Estimated by a model fitted to DFT

## R-3m PtCoO2(01-12) on P63/mmc Ti2AlN(10-10)
ML-estimated r²SCAN+rVV10 results
W_sep: 2.3 J m⁻²